Calculated results with some random noise added

The Ti–Ca complex (Ti_Hf–Ca_Hf) in baddeleyite-type hafnium(IV) oxide was studied in approximate DFT-HSE06 (remark: the host may rearrange around Ca_Hf–Ti_Hf(+2); the host may rearrange around Ca_Hf(0)), where its binding energy (positive if they attract) (Ca_Hf(0) + Ti_Hf(+1) + h⁺ → Ca_Hf–Ti_Hf(+2)) equals 0.76 eV.
Within approximate DFT-HSE06, the vacancy–Mg complex (Va_O–Mg_Si) in α-quartz silicon(IV) oxide (remark: the host may rearrange around Mg_Si(0)) is found to have a binding energy (positive if they attract) (Mg_Si(0) + v_O(0) → Mg_Si–v_O(0)) of 5.77 eV.
Within approximate DFT-HSE06, Bi on Si's site next to S on Si's site in diamond cubic Si (Fd-3m) is found to have a transition level above valence band (+1/0) of 1.23 eV.
Within approximate DFT-HSE06, the O–Al complex (O_i–Al_Ga) in β-gallium sesquioxide is found to have a binding energy (positive if they attract) (between neutral defects) of 0.36 eV.